These calculated values have been blurred a little, so none is exact

| formula | case | method | acceptor ionization energy (0/1-) [eV] |
|---|---|---|---|
| sapphire (aluminium oxide) | vacancy–Hf complex (V_Al–Hf_Al) | approximate HSE06 | 1.72 |